Approximate values from a learned model for possibly hypothetical materials (not first-principles results)

crystal, space group, system, theory, remark, result
CaLaTi₆Os₇Pt, "R3̄, #148", (101̄0)-oriented surface, ML-r2SCAN, -, work function Φ 3.57 eV
amorphous Ti0.9Lu0.1O1.19N0.51 on GaN, -, -, ML-r2SCAN with hybrid band edges, a learned potential made the glass; this method failed a lab check, CBO (Ti₀.₉Lu₀.₁O₁.₁₉N₀.₅₁ minus GaN) 0.11 eV
BaZnTiF7, P21/c, -, ML-r2SCAN+U and HSE06, -, static dielectric constant 9.9
"junction between Ba₀.₅Ca₀.₅Hf₀.₂₅Sn₀.₇₅O₃ and PbTi₀.₂₅Zr₀.₇₅O₃, strained to CaTiO₃ (001)", -, -, an ML model of a dielectric-dependent hybrid + spin-orbit coupling, this method failed a lab check, Ev(Ba₀.₅Ca₀.₅Hf₀.₂₅Sn₀.₇₅O₃) - Ev(PbZr₀.₇₅Ti₀.₂₅O₃) -1.78 eV
Sr solute in Ag at 600 K, -, -, ML-r2SCAN, -, grain boundary segregation free energy -0.90 eV
Dy₂ZrS₅, "Pnma, #62", "(100)-oriented surface, from the bulk band edges", ML-HSE06, 4f levels left out, IP 5.77 eV
Th₂Ag₂Zn₁₅, "P3, #143", -, ML-r2SCAN, without LO-TO splitting, highest phonon wavenumber at q = 0 (without LO–TO splitting) 234 1/cm
Sr₂MoO₅, "C2/m, #12", (110)-oriented surface, ML-r2SCAN, -, energy of fluorine adsorption with the regularized-restored SCAN (r²SCAN) functional 0.30 eV
MnNb3Se6, P6322, "neutral Nb vacancy, Nb-rich", ML-r2SCAN, -, E_f 3.98 eV
AuNiW₂O₈, "P1̄, #2", -, ML-r2SCAN+U, -, effective mass (holes) 3.7 m0
"junction between Ga₀.₈₁₂₅Al₀.₁₈₇₅P and Al₀.₇₅In₀.₂₅P, strained to Al₀.₆₂₅Ga₀.₃₇₅P (110)", -, -, ML-HSE06 + spin-orbit coupling, this method failed a lab check, Ev(Al₀.₁₈₇₅Ga₀.₈₁₂₅P) - Ev(In₀.₂₅Al₀.₇₅P) 0.16 eV
Rh₅PbSi, "P4/mmm, #123", -, ML-r2SCAN, -, intrinsic resistivity at 300 K 27.2 micro-ohm cm
monolayer Bi2Te3 on Ir(110), -, -, ML-r2SCAN+rVV10 with HSE06 band edges, this method failed a lab check, ΦBn -0.52 eV
Si₂₇.₅Sc₁₁.₈O₃₆.₄N₂₄.₃ glass, -, -, ML-r2SCAN, a learned potential made the glass, static relative permittivity εr 9.9
La₂NiIr₃P₄, "P4̄m2, #115", -, ML-r2SCAN, -, estimated VBM–CBM gap 0.00 eV
"junction between β-Ga₂O₃ and β-Ga₁.₇₅Al₀.₂₅O₃, strained to β-In₀.₂₅Ga₁.₇₅O₃ (010)", -, -, an ML model of a dielectric-dependent hybrid + spin-orbit coupling, this method failed a lab check, Ev(β-Ga₂O₃) - Ev(β-Al₀.₂₅Ga₁.₇₅O₃) -0.03 eV
KBeScS₃, "Cmcm, #63", -, ML-r2SCAN, -, effective mass (holes) 0.71 m0
Ni₃Mo₁₃Ir₂Pd₂Rh₁₂, "R3m, #160", (011̄5)-oriented surface, ML-r2SCAN, -, work function Φ 4.62 eV
P-3m1 Sb2Te(0001) on Cmcm CsCuO(110), -, -, ML-r2SCAN+rVV10 with HSE06 band edges, this method failed a lab check, ΦBn 1.57 eV
"SiO₂/HfO₂ (amorphous, dipole layer: Tl oxide, cation dose: 10.9×10¹⁴/cm²)", -, -, ML-r2SCAN, a learned potential made the glass; this method failed a lab check; the HfO2 is largely crystalline, ΔVt -1.157 V
Hf₂₇.₃Te₄Zr₂O₆₆.₇ glass, -, -, ML-r2SCAN, a learned potential made the glass, static relative permittivity εr 19.1
MgGaSbS, "R3m, #160", -, ML-r2SCAN, -, formation energy -0.79 eV per atom
V3Ir on α-Ga2O3(0001), -, -, ML-r2SCAN, -, interfacial energy per unit area (γ_int) -0.08 J m⁻²
PtAg₂, "C2/m, #12", -, ML-r2SCAN, -, bare plasma frequency ωpl 6.09 eV